Surrogate-model predictions

rutile TiO2 (P42/mnm), Cu on Ti's site next to Mn on Ti's site / estimated hybrid DFT (HSE06) / E$_{bind}$ (Cu$_{Ti}^{+1}$ + Mn$_{Ti}^{+2}$ ⇌ (Cu$_{Ti}$-Mn$_{Ti}$)$^{+3}$, positive if bound): 0.1 eV
3C-SiC (F$\bar{4}$3m, no. 216), F-N pair (F$_{C}$–N$_{C}$) / ML-hybrid DFT (HSE06) / E$_{bind}$ (F$_{C}^{+1}$ + N$_{C}^{+1}$ + e⁻ ⇌ (F$_{C}$-N$_{C}$)$^{+1}$, positive if bound): 0.01 eV
rutile SnO$_{2}$, La-H pair (La$_{Sn}$–H$_{i}$) / estimated hybrid DFT (HSE06) / E$_{bind}$ (neutral defects, positive if bound): 2.91 eV
β-Si$_{3}$N$_{4}$, Hf-Cr pair (Hf$_{Si}$–Cr$_{i}$) / estimated hybrid DFT (HSE06) / E$_{bind}$ (Hf$_{Si}^{0}$ + Cr$_{i}^{+2}$ ⇌ (Hf$_{Si}$-Cr$_{i}$)$^{+2}$, positive if bound): 0.5 eV
ordered Hf$_{0.5}$Zr$_{0.5}$O$_{2}$ (Pc, no. 7), Br-Sb pair (Br$_{O}$–Sb$_{Hf}$), atomically ordered alloy / estimated hybrid DFT (HSE06) / E$_{bind}$ (E$_{F}$ at the CBM, positive if bound): -0.51 eV
rock-salt MgO, Cl-Sc pair (Cl$_{O}$–Sc$_{Mg}$) / ML-estimated hybrid DFT (HSE06) / E$_{bind}$ (neutral defects, positive if bound): 0.7 eV
zinc-blende Si$_{0.5}$Ge$_{0.5}$, Ga-S pair (Ga$_{Si}$–S$_{Ge}$), atomically ordered alloy / ML-hybrid DFT (HSE06) / E$_{bind}$ (Ga$_{Si}^{-1}$ + S$_{Ge}^{+1}$ ⇌ (Ga$_{Si}$-S$_{Ge}$)$^{0}$, positive if bound): 0.86 eV
baddeleyite-type HfO$_{2}$, Ti-W pair (Ti$_{Hf}$–W$_{Hf}$) / ML-estimated hybrid DFT (HSE06) / E$_{bind}$ (Fermi level at the host's own trapped hole's level, positive if bound): 0.02 eV
2H-WSe$_{2}$, Be-N pair (Be$_{W}$–N$_{Se}$) / surrogate hybrid DFT (HSE06) / E$_{bind}$ (Be$_{W}^{0}$ + N$_{Se}^{0}$ ⇌ (Be$_{W}$-N$_{Se}$)$^{0}$, positive if bound): 0.05 eV
zincite (ZnO), Fe-Na pair (Fe$_{Zn}$–Na$_{Zn}$) / ML-predicted hybrid DFT (HSE06) / E$_{bind}$ (E$_{F}$ at midgap, positive if bound): 0.63 eV
bixbyite In2O3 (Ia-3), interstitial Fe next to interstitial In / ML-hybrid DFT (HSE06) / E$_{bind}$ (Fe$_{i}^{+2}$ + In$_{i}^{+3}$ ⇌ (Fe$_{i}$-In$_{i}$)$^{+5}$, positive if bound): -1.51 eV
ZrSiO4 (I41/amd), Li on Zr's site next to N on O's site / ML-estimated hybrid DFT (HSE06) / E$_{bind}$ (Li$_{Zr}^{-1}$ + N$_{O}^{+2}$ ⇌ (Li$_{Zr}$-N$_{O}$)$^{+1}$, positive if bound): 4.21 eV
C (Fd-3m), Sb on C's site next to interstitial F / ML-hybrid DFT (HSE06) / E$_{bind}$ (E$_{F}$ at the VBM, positive if bound): 1.12 eV
alpha-Al2O3 (R-3c), La on Al's site next to Sn on Al's site / ML-predicted hybrid DFT (HSE06) / E$_{bind}$ (neutral defects, positive if bound): 0.18 eV
diamond-cubic Ge, C-K pair (C$_{Ge}$–K$_{i}$) / ML-hybrid DFT (HSE06) / E$_{bind}$ (C$_{Ge}^{0}$ + K$_{i}^{+1}$ ⇌ (C$_{Ge}$-K$_{i}$)$^{+1}$, positive if bound): -0.05 eV
InGaZnO4 (P2/m), La on In's site next to Y on In's site, an ordered alloy / estimated hybrid DFT (HSE06) / E$_{bind}$ (neutral defects, positive if bound): 0.07 eV
ceria (CeO$_{2}$) (Fm$\bar{3}$m, no. 225), Al-P pair (Al$_{Ce}$–P$_{Ce}$) / estimated hybrid DFT (HSE06) / E$_{bind}$ (Al$_{Ce}^{-1}$ + P$_{Ce}^{-1}$ ⇌ (Al$_{Ce}$-P$_{Ce}$)$^{-2}$, positive if bound): 0.45 eV
c-Si, Mg-Na pair (Mg$_{Si}$–Na$_{i}$) / estimated hybrid DFT (HSE06) / E$_{bind}$ (Mg$_{Si}^{-1}$ + Na$_{i}^{+1}$ ⇌ (Mg$_{Si}$-Na$_{i}$)$^{0}$, positive if bound): 0.79 eV
wurtzite GaN (P6$_{3}$mc, no. 186), In-La pair (In$_{Ga}$–La$_{Ga}$) / ML-hybrid DFT (HSE06) / E$_{bind}$ (neutral defects, positive if bound): -0.04 eV
zinc-blende GaAs, Sn-Ni pair (Sn$_{Ga}$–Ni$_{i}$) / surrogate hybrid DFT (HSE06) / E$_{bind}$ (E$_{F}$ at midgap, positive if bound): 0.04 eV
beta-Ga2O3 (C2/m), P on O's site next to Ti on Ga's site / surrogate hybrid DFT (HSE06) / E$_{bind}$ (P$_{O}^{+3}$ + Ti$_{Ga}^{+1}$ ⇌ (P$_{O}$-Ti$_{Ga}$)$^{+4}$, positive if bound): -0.96 eV
hexagonal La$_{2}$O$_{3}$, B-B pair (B$_{La}$–B$_{La}$) / surrogate hybrid DFT (HSE06) / E$_{bind}$ (B$_{La}^{-2}$ + B$_{La}^{-2}$ ⇌ (B$_{La}$-B$_{La}$)$^{-4}$, positive if bound): 0.93 eV
α-quartz SiO2 (P3221), interstitial F next to interstitial K / ML-hybrid DFT (HSE06) / E$_{bind}$ (neutral defects, positive if bound): 6.95 eV
h-BN (P63/mmc), B on N's site next to F on N's site / ML-estimated hybrid DFT (HSE06) / E$_{bind}$ (B$_{N}^{-1}$ + F$_{N}^{0}$ ⇌ (B$_{N}$-F$_{N}$)$^{-1}$, positive if bound): 1.69 eV
rutile GeO2 (P42/mnm), Si on Ge's site next to interstitial Na / ML-hybrid DFT (HSE06) / E$_{bind}$ (Si$_{Ge}^{0}$ + Na$_{i}^{+1}$ ⇌ (Si$_{Ge}$-Na$_{i}$)$^{+1}$, positive if bound): 0.09 eV
cuprite Cu$_{2}$O, P-vacancy pair (P$_{Cu}$–Vac$_{O}$) / ML-estimated hybrid DFT (HSE06) / E$_{bind}$ (P$_{Cu}^{0}$ + Vac$_{O}^{0}$ ⇌ (P$_{Cu}$-Vac$_{O}$)$^{0}$, positive if bound): 0.15 eV
wurtzite AlN, La-K pair (La$_{Al}$–K$_{i}$) / ML-estimated hybrid DFT (HSE06) / E$_{bind}$ (La$_{Al}^{0}$ + K$_{i}^{+1}$ ⇌ (La$_{Al}$-K$_{i}$)$^{+1}$, positive if bound): 0.26 eV
sinoite (Si$_{2}$N$_{2}$O), S-Zn pair (S$_{N}$–Zn$_{Si}$) / ML-estimated hybrid DFT (HSE06) / E$_{bind}$ (neutral defects, positive if bound): 6.01 eV
C-type Sc$_{2}$O$_{3}$, Al-Hf pair (Al$_{Sc}$–Hf$_{Sc}$) / ML-estimated hybrid DFT (HSE06) / E$_{bind}$ (Al$_{Sc}^{0}$ + Hf$_{Sc}^{+1}$ ⇌ (Al$_{Sc}$-Hf$_{Sc}$)$^{+1}$, positive if bound): 0.12 eV
rhombohedral LaAlO3 (R-3c), S on O's site next to Sr on La's site / ML-hybrid DFT (HSE06) / E$_{bind}$ (neutral defects, positive if bound): 1.03 eV
bixbyite Y$_{2}$O$_{3}$, As-Se pair (As$_{Y}$–Se$_{O}$) / ML-hybrid DFT (HSE06) / E$_{bind}$ (E$_{F}$ at midgap, positive if bound): 1.36 eV
cubic ZnSe, Sn-N pair (Sn$_{Zn}$–N$_{i}$) / ML-hybrid DFT (HSE06) / E$_{bind}$ (Sn$_{Zn}^{+2}$ + N$_{i}^{0}$ ⇌ (Sn$_{Zn}$-N$_{i}$)$^{+2}$, positive if bound): 0.32 eV